According to ML-r²SCAN, Ag$_3$Cu$_2$Sn (Fddd) has an imaginary part of the dielectric function at 633 nm of 13.9.